The point defect Nb_Mo in rhombohedral La2Mo2O9 (No. 166) was studied in ML-hybrid DFT (HSE06) (remark: further charges may be stable), where its charge-state transition level (0/-1) referenced to the VBM equals 0.96 eV.

Within ML-r2SCAN+rVV10, I4/mcm CuAl2 (101)/Pnma BaI2 (101) (remark: this method failed a lab check) is found to have an ideal work of separation of 0.40 J/m^2.

Within ML-DFT (r2SCAN), a (1 0 0)-oriented surface of orthorhombic La3BiO4Se3 (No. 38) is found to have a surface formation energy of 0.67 J/m^2.

Within ML-r2SCAN+rVV10 with HSE06 band edges, P6_3/mmc Zr2N2S (0001) with a Pm-3m PrCd (111) overlayer (remark: this method failed a lab check; 4f levels left out) is found to have an n-type Schottky barrier of -0.19 eV.